Estimates, from a fitted model

For each compound: ML-estimated Poisson's ratio ν; ML-estimated thermal conductivity k [W/(cm K)]; ML-estimated shear modulus [GPa]; ML-estimated bulk modulus [gigapascals]; ML-estimated highest optical phonon frequency [meV]
TaCl2, 0.25 0.0466 18.5 30.1 46.6
ScZn2Ge, 0.23 0.432 57 86 31.7
NiMg(CO3)2, 0.27 0.062 70 122 183
O3Si0.8Ge0.2C2, 0.29 0.050 11.5 19.8 249
YIr5, 0.32 0.228 105 244 28.4
Sc5B2Si, 0.21 0.060 64 94 64.7
PrNiGe4, 0.27 0.182 49.0 95 32.0
CuH4C4Li4 (P21/c), 0.24 0.0300 22.1 28.0 333
Ga0.8Co6.32Mo0.8536Al0.0264, 0.30 0.168 88 195 34.6
Dy2InPd2, 0.33 0.171 34.8 86 22.8
Ti2V3PC4 (Fm-3m), 0.21 0.181 161 229 90.6
Zr2.15Zn0.85Ni2, 0.38 0.101 33.4 129 31.1
NI3, 0.27 0.0111 5.3 8.4 98.3
Ni4Sn3.66Sb8.34, 0.28 0.226 40.0 75 26.3
K0.95Ce0.05Si, 0.27 0.0118 9.0 18.6 61.8
MgNb2N, 0.26 0.271 88 163 72.7